Machine-learning estimates for possibly hypothetical materials (not first-principles results):

Compound & Functional & Remark & Formation energy [eV/atom] \\
\hline
non-crystalline Sn$_{20.5}$Ga$_{8.3}$Si$_{5.9}$O$_{65.3}$ & ML-r2SCAN+rVV10 & a learned potential made the glass & -2.0 \\
non-crystalline Nb$_{19}$Zr$_{7.5}$Si$_{3.6}$O$_{69.8}$ & ML-r2SCAN+rVV10 & a learned potential made the glass & -3.0 \\
non-crystalline B$_{0.419}$C$_{0.279}$N$_{0.302}$:H (57 at.% H, ρ = 2.322 g/cm³) & ML-r2SCAN+rVV10 & a learned potential made the glass & -0.1 \\
non-crystalline Al$_{28.4}$B$_{17.4}$O$_{24.9}$N$_{29.2}$ & ML-r2SCAN+rVV10 & a learned potential made the glass & -1.9 \\
non-crystalline B$_{28.5}$Mg$_{6.6}$Al$_{6.2}$O$_{58.7}$ & ML-r2SCAN+rVV10 & a learned potential made the glass & -2.7 \\
non-crystalline tellurium-selenium (35 at.% Te and 65 at.% Se) & ML-r2SCAN+rVV10 & a learned potential made the glass & 0.1 \\
amorphous Al59Ta21Fe20 oxynitride with 15% N & ML-r2SCAN+rVV10 & a learned potential made the glass & -2.7 \\
non-crystalline Al$_{15.4}$P$_{9.6}$Zr$_{9.3}$O$_{65.7}$ & ML-r2SCAN+rVV10 & a learned potential made the glass & -3.1 \\
amorphous cobalt-gallium-boron (53 at.% Co, 22 at.% Ga and 25 at.% B) & ML-r2SCAN & a learned potential made the glass & 0.0 \\
amorphous Sc48Sb44W8 oxide & ML-r2SCAN+rVV10 & a learned potential made the glass & -2.6 \\
amorphous cobalt-iron-silicon-phosphorus (48 at.% Co, 18 at.% Fe, 13 at.% Si and 21 at.% P) & ML-r2SCAN & a learned potential made the glass & -0.2 \\
non-crystalline Sn$_{18.8}$La$_{17.4}$O$_{63.8}$ & ML-r2SCAN+rVV10 & a learned potential made the glass & -2.7 \\
non-crystalline aluminum-arsenic-sulfur (21 at.% Al, 31 at.% As and 48 at.% S) & ML-r2SCAN+rVV10 & a learned potential made the glass & -0.6 \\
non-crystalline Ge$_{30.2}$K$_{6.2}$O$_{63.6}$ & ML-r2SCAN+rVV10 & a learned potential made the glass & -1.8 \\
non-crystalline Al$_{27}$Si$_{8.2}$Sr$_{3.9}$O$_{60.9}$ & ML-r2SCAN+rVV10 & a learned potential made the glass & -3.2 \\
non-crystalline In$_{38.4}$La$_{1.6}$O$_{60}$ & ML-r2SCAN+rVV10 & a learned potential made the glass & -1.9 \\
amorphous (SrO)$_{0.837}$(Ta$_{2}$O$_{5}$)$_{0.163}$ & ML-r2SCAN+rVV10 & a learned potential made the glass & -3.2 \\
non-crystalline Ta$_{25.3}$Ba$_{2.7}$Nb$_{1.8}$O$_{70.3}$ & ML-r2SCAN+rVV10 & a learned potential made the glass & -3.1 \\
non-crystalline Y$_{30.8}$Ta$_{4.9}$Al$_{2.3}$O$_{62}$ & ML-r2SCAN+rVV10 & a learned potential made the glass & -3.7 \\
non-crystalline silicon-arsenic-antimony-sulfur (13 at.% Si, 13 at.% As, 22 at.% Sb and 52 at.% S) & ML-r2SCAN+rVV10 & a learned potential made the glass & -0.3 \\
non-crystalline B$_{18.5}$Si$_{17.4}$La$_{3.5}$O$_{46}$N$_{14.5}$ & ML-r2SCAN+rVV10 & a learned potential made the glass & -2.4 \\
amorphous lanthanum-palladium-boron (52 at.% La, 15 at.% Pd and 33 at.% B) & ML-r2SCAN & a learned potential made the glass & -0.3 \\
non-crystalline bismuth-phosphorus-selenium (47 at.% Bi, 20 at.% P and 33 at.% Se) & ML-r2SCAN+rVV10 & a learned potential made the glass & -0.1 \\
non-crystalline Sn$_{16.5}$P$_{10.1}$Ge$_{5.1}$O$_{68.4}$ & ML-r2SCAN+rVV10 & a learned potential made the glass & -1.9 \\
non-crystalline tantalum-arsenic-antimony-selenium (19 at.% Ta, 30 at.% As, 11 at.% Sb and 40 at.% Se) & ML-r2SCAN+rVV10 & a learned potential made the glass & -0.4 \\
amorphous W84Hf16 oxynitride with 30% N & ML-r2SCAN+rVV10 & a learned potential made the glass & -2.0 \\
non-crystalline Ta$_{21.5}$Al$_8$W$_{1.2}$O$_{69.3}$ & ML-r2SCAN+rVV10 & a learned potential made the glass & -3.0 \\
non-crystalline germanium-antimony-tellurium-selenium (17 at.% Ge, 13 at.% Sb, 5 at.% Te and 65 at.% Se) & ML-r2SCAN+rVV10 & a learned potential made the glass & -0.1 \\
non-crystalline arsenic-antimony-selenium (19 at.% As, 30 at.% Sb and 51 at.% Se) & ML-r2SCAN+rVV10 & a learned potential made the glass & -0.1 \\
non-crystalline SiC$_{1.174}$ (ρ = 2.796 g/cm³) & ML-r2SCAN+rVV10 & a learned potential made the glass & 0.2 \\
non-crystalline tin-germanium-tellurium-sulfur (7 at.% Sn, 52 at.% Ge, 20 at.% Te and 21 at.% S) & ML-r2SCAN+rVV10 & a learned potential made the glass & 0.0 \\
non-crystalline Hf$_{25.6}$La$_{11}$O$_{55.2}$N$_{8.3}$ & ML-r2SCAN+rVV10 & a learned potential made the glass & -3.5 \\